# Learned estimates of DFT results for real and hypothetical materials (not simulated directly)

Calculations on Sc2Zr3Al3 (Immm) with ML-r²SCAN yield an estimated band-gap energy of 0.0 eV.
Calculations on rhombohedral Ba2Bi3IrO12 (R3m, rhombohedral) with ML-r²SCAN yield an estimated band-gap energy of 0.1 eV.
Calculations on rhombohedral Pa6Bi6Br2Cl (R-3m, rhombohedral) with ML-r²SCAN yield an estimated band-gap energy of 0.0 eV.
With ML-r2SCAN+rVV10, we obtain for cubic ordered Mg0.125Hg0.875Te (F-43m, cubic) an estimated band-gap energy of 0.0 eV.